Estimated by a model fitted to DFT

Crystal; Method; Remark; Result
IrGe(001) (Pnma) grown on SrMg(100) (Pm3̄m); estimated r2SCAN+rVV10; -; interface separation energy 2.79 J/m²
Pd₂Si(101̄0) (P6̄2m) grown on RbLuS₂(101̄4) (R3̄m); estimated r2SCAN+rVV10; this method failed a lab check: work of separation; interface separation energy 0.88 J/m²
I4/mmm VNi3(112) on I-42d CuAlS2(101); estimated r2SCAN+rVV10; this method failed a lab check: work of separation; interface separation energy 1.98 J/m²
Ce(111) on MoB2(10−14) (rhombohedral MoB2 structure); estimated r2SCAN+rVV10; this method has passed no lab check, and failed one on pairs that react; work of interfacial separation per unit area 3.51 J/m²